Surrogate-model predictions for possibly hypothetical materials (not calculations).

With ML-r2SCAN+rVV10, we obtain for InP2 [P2_1/c, #14] an electron effective mass of 0.36 m_e.
Calculations on Ca5O6V [C2/m, #12] with ML-DFT (r2SCAN) yield an electron effective mass of 0.92 m_e.
Calculations on Ba2Ge6N12TiY2 [C2, #5] with ML-DFT (r2SCAN) yield an electron effective mass of 1.21 m_e.
Calculations on Sc2(SiN2)3 [R-3c] with ML-DFT (r2SCAN) yield an electron effective mass of 1.59 m_e.
Calculations on La6Mo3Se14 [P3, #143] with ML-DFT (r2SCAN) yield an electron effective mass of 4.1 m_e.
With ML-r2SCAN+rVV10, we obtain for Bi2CaCdLi2 [P-4m2, #115] an electron effective mass of 0.092 m_e.
With ML-DFT (r2SCAN), we obtain for AlCs2NO3Ti [R3, #146] an electron effective mass of 2.35 m_e.
With ML-r2SCAN+U, we obtain for CdO3V [Pnma, #62] an electron effective mass of 2.55 m_e.
With ML-DFT (r2SCAN), we obtain for SbBO3 [R-3c] an electron effective mass of 0.75 m_e.
Calculations on Mg3Mo7O24 [R3, #146] with ML-r2SCAN+U yield an electron effective mass of 15.6 m_e.
With ML-r2SCAN+U, we obtain for Be3Ge3Mn6O24Pt2S3 [P-43n, #218] an electron effective mass of 1.60 m_e.
With ML-r2SCAN+rVV10, we obtain for Fr6GeS12Si2 [P-1, #2] an electron effective mass of 2.31 m_e.
With ML-r2SCAN, without spin-orbit coupling, over all directions, we obtain for Ba2F14Nb2Ta [P-62m, #189] an electron effective mass of 30 m_e.
With ML-r2SCAN+rVV10, we obtain for H2NaS3 [P1, #1] an electron effective mass of 1.00 m_e.
With ML-r2SCAN+rVV10, we obtain for BaMgS3Sn [P2_1/m, #11] an electron effective mass of 0.58 m_e.
With ML-r2SCAN+rVV10, we obtain for C13H16FNO [P2_1, #4] an electron effective mass of 5.8 m_e.
Calculations on B3LiO9Zn4 [P2/c, #13] with ML-DFT (r2SCAN) yield an electron effective mass of 0.50 m_e.
With ML-r2SCAN+rVV10, we obtain for KNa(SH)2 [C2/m] an electron effective mass of 0.42 m_e.
With ML-DFT (r2SCAN), we obtain for GeOSe2Si [Cm, #8] an electron effective mass of 0.46 m_e.
Calculations on PBr2ClO [P1] with ML-r2SCAN+rVV10 yield an electron effective mass of 1.68 m_e.
With ML-DFT (r2SCAN), we obtain for Cs4SrCd3F12 [Im-3m] an electron effective mass of 0.49 m_e.
Calculations on B4FH4O5 [P-1, #2] with ML-r2SCAN+rVV10 yield an electron effective mass of 2.06 m_e.
With ML-DFT (r2SCAN), we obtain for YTeF [P4/nmm] an electron effective mass of 0.45 m_e.
With ML-r2SCAN+U, we obtain for La2Cu2MgO6 [I-4] an electron effective mass of 1.84 m_e.
Calculations on F2InNa5O8P2 [P-3, #147] with ML-DFT (r2SCAN) yield an electron effective mass of 0.56 m_e.
With ML-DFT (r2SCAN), we obtain for TlCO4 [R-3] an electron effective mass of 1.12 m_e.
Calculations on C13H18N2O [P2_1, #4] with ML-r2SCAN+rVV10 yield an electron effective mass of 5.6 m_e.
Calculations on AgBaCuSe2 [Ama2, #40] with ML-r2SCAN+rVV10 yield an electron effective mass of 0.276 m_e.
Calculations on Na3O6Sr2U [C2/m, #12] with ML-hybrid DFT (HSE06) yield an electron effective mass of 4.7 m_e.
Calculations on C3N6Sc2 [R-3c, #167] with ML-DFT (r2SCAN) yield an electron effective mass of 2.22 m_e.
With ML-DFT (r2SCAN), we obtain for CaN2Sn [Pna2_1, #33] an electron effective mass of 0.276 m_e.
With ML-r2SCAN+U, we obtain for MgO10P2V2 [P2_1/c, #14] an electron effective mass of 7.7 m_e.